Estimated by a model fitted to DFT

ML-r²SCAN+rVV10 gives I4/mmm MoSi2 (101) on a Cmcm Hf3AlN (010) substrate a work of separation of 4.83 J/m².
ML-r²SCAN+rVV10 predicts that Pnma SrRuO3 (010) on a Fm-3m HoS (100) substrate has a work of separation of 4.39 J/m².
ML-r²SCAN+rVV10 gives Fm-3m Rh2P (110) on a Pnma GeSe (100) substrate (remark: this method failed a lab check: work of separation) a work of separation of 1.22 J/m².
ML-r²SCAN+rVV10 predicts that P6_3/mmc Zr (10-11) on an I4/mmm MoSi2 (101) substrate has a work of separation of 4.3 J/m².
ML-r²SCAN+rVV10 predicts that Pm-3m Ti3InN (100) on a Fm-3m K2Te (111) substrate (remark: this method failed a lab check: work of separation) has a work of separation of 0.42 J/m².
ML-r²SCAN+rVV10 gives I4/mcm TlInSe2 (110) on a Pnma SrZnO2 (101) substrate a work of separation of 0.75 J/m².
ML-r²SCAN+rVV10 predicts that Fm-3m Pd (111) on a F-43m CdS (110) substrate (remark: this method failed a lab check: work of separation) has a work of separation of 1.64 J/m².
ML-r²SCAN+rVV10 predicts that I4/mmm NbGa3 (101) on a P-3m1 Sb2Te (0001) substrate has a work of separation of 1.09 J/m².